Machine-learning estimates, not calculations

m-HfO2, 1NN complex of Ag on the Hf sublattice with one P atom in place of a host O atom by ML-HSE06 (remark: shallow levels aren't counted) -> energy of the -2/-4 transition below the conduction band bottom 2.26 eV